Estimates for ideal, clean interfaces

ML-predicted r2SCAN+rVV10 predicts that the copper diselenide (010) (Pnnm)/NaInSe2(10-11) (R-3m) interface (remark: this method failed a lab check: work of separation) has an ideal work of separation (W_sep) of 0.28 J/m2.
ML-predicted r2SCAN+rVV10 predicts that the Mo3Te4(10-11) (R-3)/iridium(100) (Fm-3m) interface has an ideal work of separation (W_sep) of 2.19 J/m2.
ML-predicted r2SCAN+rVV10 predicts that the nickel antimonide (10-11) (P6_3/mmc)/CaAg(001) (Cmcm) interface has an ideal work of separation (W_sep) of 1.96 J/m2.
ML-predicted r2SCAN+rVV10 predicts that Pnma CoB(110) on P4/nmm TaMoN(001) has an ideal work of separation (W_sep) of 2.42 J/m2.
ML-predicted r2SCAN+rVV10 gives Pnma Ir3Si4(100) on Pmmn CuTe(001) an ideal work of separation (W_sep) of 0.84 J/m2.
ML-predicted r2SCAN+rVV10 predicts that the Ti9Se2(100) (Pbam)/silver(111) (Fm-3m) interface has an ideal work of separation (W_sep) of 2.77 J/m2.
ML-predicted r2SCAN+rVV10 gives P63/mmc Pt2Si3(0001) on P63/mmc CaIn2P2(0001) (remark: this method failed a lab check: work of separation) an ideal work of separation (W_sep) of 2.23 J/m2.
ML-predicted r2SCAN+rVV10 predicts that the LaRu2(111) (Fd-3m)/CoPt(101) (P4/mmm) interface has an ideal work of separation (W_sep) of 3.38 J/m2.
ML-predicted r2SCAN+rVV10 predicts that the TmTl(111) (Pm-3m)/tantalum diboride (10-12) (P6/mmm) interface has an ideal work of separation (W_sep) of 2.98 J/m2.
ML-predicted r2SCAN+rVV10 predicts that the ThIr5(11-21) (P6/mmm)/cadmium(0001) (P6_3/mmc) interface has an ideal work of separation (W_sep) of 2.76 J/m2.
ML-predicted r2SCAN+rVV10 gives Pm-3m SrMnO3(100) on Fm-3m MgSe(100) an ideal work of separation (W_sep) of 1.83 J/m2.
ML-predicted r2SCAN+rVV10 predicts that Fd-3m YNi2(111) on P63mc CdSe(0001)A (remark: this method failed a lab check: work of separation) has an ideal work of separation (W_sep) of 2.44 J/m2.
ML-predicted r2SCAN+rVV10 gives P63/mcm Mn5Ge3(10-10) on Fm-3m Au(111) an ideal work of separation (W_sep) of 2.39 J/m2.
ML-predicted r2SCAN+rVV10 predicts that Sn-ended orthorhombic perovskite-type calcium stannate (010) covered by titanium nitride (001) (remark: this method failed a lab check: a work of adhesion's change between two substrates) has a separation work of 2.25 J/m2.
ML-predicted r2SCAN+rVV10 predicts that the holmium(10-11) (P6_3/mmc)/lanthanum oxyfluoride (101) (P4/nmm) interface (remark: this method failed a lab check: work of separation) has an ideal work of separation (W_sep) of 1.41 J/m2.
ML-predicted r2SCAN+rVV10 predicts that Cmc21 MoP2(111) on Fm-3m Pd(110) has an ideal work of separation (W_sep) of 3.72 J/m2.
ML-predicted r2SCAN+rVV10 gives the Zr3GeO8(001) (I-42m)/lutetium titanate (100) (Fd-3m) interface an ideal work of separation (W_sep) of 1.89 J/m2.
ML-predicted r2SCAN+rVV10 predicts that the LaCuO3(11-20) (R-3c)/copper niobium sulfide (110) (P-43m) interface (remark: this method failed a lab check: work of separation) has an ideal work of separation (W_sep) of 1.38 J/m2.
ML-predicted r2SCAN+rVV10 predicts that the iron(100) (Im-3m)/CaMg2Bi2(10-11) (P-3m1) interface (remark: this method failed a lab check: work of separation) has an ideal work of separation (W_sep) of 1.6 J/m2.
ML-predicted r2SCAN+rVV10 predicts that the SrMg(111) (Pm-3m)/rubidium selenide (111) (Fm-3m) interface (remark: this method failed a lab check: work of separation) has an ideal work of separation (W_sep) of 0.61 J/m2.
ML-predicted r2SCAN+rVV10 gives the copper(111) (Fm-3m)/tellurium(10-10) (P3_121) interface (remark: this method failed a lab check: work of separation) an ideal work of separation (W_sep) of 1.46 J/m2.
ML-predicted r2SCAN+rVV10 predicts that the HfRu(110) (Pm-3m)/BaMg2As2(10-11) (P-3m1) interface (remark: this method failed a lab check: work of separation) has an ideal work of separation (W_sep) of 1.44 J/m2.
ML-predicted r2SCAN+rVV10 gives the SmRh(100) (Pm-3m)/tantalum arsenide (101) (I4_1md) interface an ideal work of separation (W_sep) of 3.82 J/m2.
ML-predicted r2SCAN+rVV10 gives tantalum nitride (110) (rock salt type) covered by tantalum(110) (remark: this method has passed no lab check, and failed one on pairs that react) a separation work of 4.33 J/m2.
ML-predicted r2SCAN+rVV10 gives the palladium(111) (Fm-3m)/aluminum tetraoxycarbide (010) (Cmc2_1) interface (remark: this method failed a lab check: work of separation) an ideal work of separation (W_sep) of 1.58 J/m2.
ML-predicted r2SCAN+rVV10 gives the iron platinum (101) (P4/mmm)/Zr5Ge3(0001) (P6_3/mcm) interface an ideal work of separation (W_sep) of 3.28 J/m2.
ML-predicted r2SCAN+rVV10 gives the SrTl(100) (Pm-3m)/cadmium diarsenide (100) (I4_122) interface (remark: this method failed a lab check: work of separation) an ideal work of separation (W_sep) of 1.63 J/m2.
ML-predicted r2SCAN+rVV10 gives the HfRu(100) (Pm-3m)/OsAl2(001) (I4/mmm) interface (remark: this method failed a lab check: work of separation) an ideal work of separation (W_sep) of 6.17 J/m2.
ML-predicted r2SCAN+rVV10 gives the Mo5Ge3(110) (I4/mcm)/copper germanium telluride (121) (Imm2) interface an ideal work of separation (W_sep) of 2.42 J/m2.
ML-predicted r2SCAN+rVV10 gives the LuNiSb(110) (F-43m)/copper gallium telluride (110) (I-42d) interface an ideal work of separation (W_sep) of 1.81 J/m2.
ML-predicted r2SCAN+rVV10 predicts that the strontium indate (001) (Pnma)/gold(I) iodide (001) (P4_2/ncm) interface has an ideal work of separation (W_sep) of 0.4 J/m2.
ML-predicted r2SCAN+rVV10 gives the zinc sulfide (110) (F-43m)/potassium auride oxide (110) (Pm-3m) interface an ideal work of separation (W_sep) of 0.51 J/m2.